Approximate values from a learned model for possibly hypothetical materials.

ML-r²SCAN with spin–orbit coupling predicts that Li3V11Te6Se36O3 (space group P21/m, no. 11) has a spin splitting of the conduction band of 0.0 meV.

ML-r²SCAN predicts that RaSiTeO6 (space group P-31c, no. 163) has a F_vib(298 K) of 53 meV per atom.

ML-r²SCAN gives TiVPd3Si (space group P6/mmm, no. 191) a D(EF) of 0.65 per eV per atom.

ML-r²SCAN+rVV10 gives Cs6Cu2Pb4Cl15F3 (space group P-1, no. 2) a conduction-band density-of-states effective mass of 5.6 m_0.